At the ML-DFT-r2SCAN level, CuSCO [R3m] shows a mean longitudinal polar phonon of 35.1 meV. According to ML-DFT-r2SCAN, BaAl2Zn2O8 [P-3] has a mean longitudinal polar phonon of 43.0 meV. According to ML-DFT-r2SCAN, ScTaO4 [P2/c] has a mean longitudinal polar phonon of 83.4 meV. At the ML-r2SCAN+rVV10 and r2SCAN level, Ag6TaNbTe8 [P-4m2] shows a mean longitudinal polar phonon of 13.8 meV.